Rough figures, taken from calculations and perturbed at random.

With the approximate r²SCAN functional, the grain boundary segregation energy for the lowest-energy site for bromine in iridium at 400 K works out to -2.01 eV.
The short answer is that the approximate r²SCAN+rVV10 work per unit area to rigidly separate the interface for monolayer Sb2Te3 on Cd(10-10) is 0.57 J m-2.
Q: What is the approximate r²SCAN (VASP, on a learned potential's structure, cutoff ev: 450, mesh ang: 32, semicore: True) ΔE_seg per defect for the Σ5(210) grain boundary of Rh doped interstitially with O at site 1? A: -1.61 eV.
System: a substitutional O impurity in carbon (Fd-3m, cubic); functional: approximate HSE06; charge-state transition level (+/0) under the CBM: about 3.17 eV.
Here the charge-state transition level (0/2-) referenced to the VBM for the O-Hf pair (O(i)–Hf(Zr)) in monoclinic zirconia (P21/c, monoclinic) is given by approximate PBE0 as 2.7 eV.
With exchange and correlation described by approximate r²SCAN+rVV10, the ideal work of separation for Cmc21 Sr2Nb2O7(010) on P21/c LaTaO4(100) is 1.2 J m-2.
